Surrogate-model predictions

MAX-phase Ti2GaN(0001)/tetragonal Sn(100) interface; ML-predicted r²SCAN+rVV10; work of separation 3.3 J/m²
orthorhombic Ba2PdF6(100)/cubic HfPdSn(100) interface; ML-predicted r²SCAN+rVV10; work of separation 2 J/m²
cubic ScPt3(100)/cubic CsPbBr3(100) interface; ML-predicted r²SCAN+rVV10 (remark: this method failed a lab check: work of separation); work of separation 1.4 J/m²
cubic LiZn(100)/emplectite BiCuS2(001) interface; ML-predicted r²SCAN+rVV10 (remark: this method failed a lab check: work of separation); work of separation 1.6 J/m²
orthorhombic RuGa2(010)/pyrite-type PtAs2(110) interface; ML-predicted r²SCAN+rVV10; work of separation 2.4 J/m²
Pm-3n Nb3Sn(111) on Fddd TiGe2(010); ML-predicted r²SCAN+rVV10; work of separation 3.3 J/m²
tetragonal Sn(101)/orthorhombic Zr3AlN(001) interface; ML-predicted r²SCAN+rVV10; work of separation 2.4 J/m²
cubic NaBr(100)/rhombohedral KErS2(0001) interface; ML-predicted r²SCAN+rVV10; work of separation 0.2 J/m²
tetragonal FePt(101)/orthorhombic RuB2(100) interface; ML-predicted r²SCAN+rVV10; work of separation 3.9 J/m²
orthorhombic Ti6Ge5(010)/hexagonal Mg(10-10) interface; ML-predicted r²SCAN+rVV10; work of separation 1.7 J/m²
Pm-3m ScPt(111) on P63/mcm Zr5Al3C(0001); ML-predicted r²SCAN+rVV10; work of separation 4.1 J/m²
monoclinic ScAl3N4(010) [wurtzite (11-20)]/pyroxene-type BiGaO3(001) interface; ML-predicted r²SCAN+rVV10; work of separation 1.8 J/m²
hexagonal Hf5Ge3(10-11)/spinel ZnCr2O4(110) interface; ML-predicted r²SCAN+rVV10 (remark: this method failed a lab check: work of separation); work of separation 3.1 J/m²
C15 YRh2(110)/rutile IrO2(110) interface; ML-predicted r²SCAN+rVV10; work of separation 3.7 J/m²
film of Os(0001) on LiCl(001); ML-predicted r²SCAN+rVV10 (remark: this method failed a lab check: a work of adhesion's change between two substrates); work of separation 0.4 J/m²
Immm Nb3B4(001) on Pmn21 Te2SO7(010); ML-predicted r²SCAN+rVV10 (remark: this method failed a lab check: work of separation); work of separation 1 J/m²
Pnma Ni2Si(001) on Pm-3m YAg(110); ML-predicted r²SCAN+rVV10; work of separation 3.9 J/m²
orthorhombic VB(111)/cubic CaSe(100) interface; ML-predicted r²SCAN+rVV10 (remark: this method failed a lab check: work of separation); work of separation 1.1 J/m²
orthorhombic CuTe(001)/monoclinic PbTi3O7(100) interface; ML-predicted r²SCAN+rVV10 (remark: this method failed a lab check: work of separation); work of separation 0.3 J/m²
film of Ni(111) on YOF(0001); ML-predicted r²SCAN+rVV10 (remark: this method failed a lab check: a work of adhesion's change between two substrates); work of separation 0.6 J/m²
film of Zr(0001) on YPO4(100); ML-predicted r²SCAN+rVV10 (remark: this method failed a lab check: a work of adhesion's change between two substrates); work of separation 1.5 J/m²
P63mc GaN(0001)A on Fm-3m ZrO2(111); ML-predicted r²SCAN+rVV10; work of separation 2.5 J/m²
I4/mcm AgAuF4(100) on Fm-3m BaO(100); ML-predicted r²SCAN+rVV10; work of separation 0.9 J/m²
hexagonal TaB2(10-12)/CsCl-type LiTl(100) interface; ML-predicted r²SCAN+rVV10; work of separation 2.3 J/m²